Surrogate-model predictions for possibly hypothetical materials (not first-principles results)

1. Cs2AuH2 [P4/mnc], (112) surface: ML-r2SCAN+rVV10 E_vac − EF 1.82 eV
2. Pd12Al3Sb(112) slab [P4/mmm]: ML-r²SCAN E_vac − EF 4.72 eV
3. Ba8Rh3O(01-15) slab [R-3m]: ML-r²SCAN E_vac − EF 2.27 eV
4. Ir5Mn3(001) slab [Pm]: ML-r²SCAN E_vac − EF 4.97 eV
5. Hf9ScTi2N15(011) slab [Cmcm]: ML-r²SCAN E_vac − EF 4.04 eV
6. Mn2Zn6Ni8Ag3Rh3(10-12) slab [P-6m2]: ML-GGA-PBEsol E_vac − EF 4.57 eV
7. Sm2Ga3Ge(110) slab [Pmm2]: ML-r²SCAN E_vac − EF 3.95 eV
8. Hf4TaN4(001) slab [I4/m]: ML-r²SCAN E_vac − EF 2.86 eV